We used a machine-learned model to estimate what the named method would give for every value below; these are not calculations or measurements. Some random noise has been added.

At the ML-estimated hybrid DFT (HSE06) level, the E_bind for neutral pair from neutral constituents (positive = bound) for the Nᵢ–Bᵢ pair in zincblende GeSi (ordered arrangement of the alloy atoms) is 3.0 eV.
The binding energy (positive means attraction) for neutral pair from neutral constituents that ML-estimated hybrid DFT (HSE06) assigns to an O–Ga defect pair (Oᵢ–Ga_Si) in zinc-blende Si₀.₅Ge₀.₅ (F4̄3m, No. 216, an ordered alloy) is 0.81 eV.
The ML-estimated hybrid DFT (HSE06) functional places the E_b (energy cost of separating the pair) for neutral pair from neutral constituents for the V_N–Cl_O center in sinoite (disilicon dinitride oxide) at 4.10 eV.
The ML-estimated DFT (r2SCAN) data give the work of separation (relaxed separated slabs minus the joined interface, per unit area, with the impurity on its preferred side) for the interface between Sc (0001) and VB (111) containing 12.6 atoms of oxygen per square nanometre (remark: not checked against measurements) as about 2.28 J/m2.
For the Eb (neutral pair from neutral constituents, energy cost of separating the pair) of B_Zr–Vac_Hf in ordered Hf0.5Zr0.5O2 (Pc, chemically ordered alloy), ML-estimated hybrid DFT (HSE06) yields about -0.2 eV.
Using ML-estimated DFT (r2SCAN), we find that the segregation energy per atom (most stable interface position minus a position inside the semiconductor) for one bismuth atom in place of a host Si atom at the interface of TiIr3 on Si (100) (remark: an idealized interface) is -1.0 eV.
Note that the ML-estimated r2SCAN+rVV10 work of separation (relaxed separated slabs minus the joined interface, per unit area, with the impurity on its preferred side) for the Cu (111)/YF3 (010) junction incorporating boron impurities at 1.4e15 cm⁻² (remark: this method failed a lab check: a work of adhesion's change between two substrates) is 0.4 J/m2.
Based on ML-estimated DFT (r2SCAN), the solute segregation energy (energy with the dopant at its preferred interface site less that with it in the semiconductor) for substitutional sulfur in the interfacial region of SiO2/Ge (100) (remark: an idealized interface; a learned potential made the glass) is estimated at -1.6 eV.
The short answer is that the ML-estimated DFT (r2SCAN) bulk-to-interface segregation energy for phosphorus on a host lattice site at the LaPd3 (relaxed from COD 1523422)/Si (100) interface (remark: an idealized interface) is -1.47 eV.
In ML-estimated hybrid DFT (HSE06), the Eb for neutral defects (positive means attraction) associated with a substitutional Si impurity at the Te site adjacent to a substitutional Se impurity at the Te site in Te1 Zn1 is -0.1 eV.
Q: What is the ML-estimated DFT (r2SCAN) interface segregation energy (lowest-energy interface site minus semiconductor bulk site) for the CaGe (CrB type)/Si (100) heterointerface hosting the hafnium interstitial (remark: an idealized interface)? A: -1.5 eV.
The solute segregation energy (energy with the dopant at its preferred interface site less that with it in the semiconductor) that ML-estimated DFT (r2SCAN) assigns to tin substituting for Si located at the Si (111)/Pt2Si boundary (remark: an idealized interface) is about -0.3 eV.
For one phosphorus atom in place of a host Ge atom at the Ga2O3/Ge (100) interface (remark: an idealized interface; a learned potential made the glass), ML-estimated DFT (r2SCAN) gives the segregation energy per dopant atom as -0.8 eV.
What does ML-estimated DFT (r2SCAN) give for the interface segregation energy of the zirconium interstitial at the junction of GdSi and Ge (100) (remark: an idealized interface)? about -3.97 eV.
Modelling V2Ga5 on SiGe (100) with the cobalt interstitial at the interface (remark: an idealized interface) with ML-estimated DFT (r2SCAN), one finds that the segregation energy (minimum dopant energy over interface sites minus its energy within the semiconductor) is -1.98 eV.
For substitutional nitrogen on the Si site sitting between the Yb film and the Si (111) surface (remark: an idealized interface), ML-estimated DFT (r2SCAN) gives the bulk-to-interface segregation energy as about -1.65 eV.
